# ML estimates

With ML-r2SCAN, we obtain for zinc oxide (000$\bar{1}$) contacted by PdIn an interfacial energy of 1.1 J/m^2.
With an ML model of a dielectric-dependent hybrid + spin-orbit coupling, we obtain for KTa0.5Nb0.5O3/K0.5Ag0.5SbO3 on SrTiO3(001) (remark: this method failed a lab check) a ΔE$_v$ (KTa$_{0.5}$Nb$_{0.5}$O$_3$ relative to K$_{0.5}$Ag$_{0.5}$SbO$_3$) of -0.6 eV.
With ML-r²SCAN, without spin-orbit coupling, over all directions, we obtain for Ba2PbNiO6 (Amm2) an electron band mass of 1.3 m₀.
Calculations on vanadium replacing Bi in BiLa$_3$S$_6$ (P2$_1$/m) with ML-HSE06 (remark: further charges may be stable) yield a (0/1+) level relative to the valence band maximum of 0.7 eV.